Estimates, from a fitted model

# ML-estimated C12 [gigapascals]
selenium hexafluoride | 3.4
Er3Si4Ni29B10 | 140
Fe0.61Mn0.39 | 100
ordered Cs0.5K0.5Cl | 7.9
YbHf2CoCuSn | 62
Y0.72Zr0.28 [P6_3/mmc, no. 194] | 35
Rb2NaBiCl6 | 12
Ir0.3Pd0.7 | 190